Approximate values from a learned model for materials that may not exist

Calculations on ZrRu$_2$O$_7$ [P2/c] with ML-r2SCAN+rVV10 yield a G-modulus of 81 GPa.

Calculations on Li$_2$ScBe$_2$Al$_3$Zn$_2$Se$_{11}$ [Pc] with ML-r2SCAN+rVV10 yield a CBM effective mass of 2.1 mₑ.